Machine-learning estimates, not calculations

TaAs (101) covered by NbB2 (10-11); ML-r2SCAN+rVV10; W_sep: 2.35 J/m²
AlF3 (11-20) covered by Ni3Ge (110); ML-r2SCAN+rVV10 (remark: this method failed a lab check: work of separation); W_sep: 0.67 J/m²
CsH (100) covered by Y2C (0001); ML-r2SCAN+rVV10 (remark: this method failed a lab check: work of separation); W_sep: 0.99 J/m²
I4/mmm Bi2O2Se(103) on Pm-3m SrZrO3(110); ML-r2SCAN+rVV10; W_sep: 1.3 J/m²